Values estimated by a neural network for known or invented materials (not first-principles results)

[ML-r2SCAN with HSE06 band edges] ScIr2 on Si(001) (remark: this method failed a lab check): electron barrier = 0.48 eV
[ML-r2SCAN with HSE06 band edges] ErPt3/BeTe(001) interface (remark: this method failed a lab check; 4f levels left out): electron barrier = 1.86 eV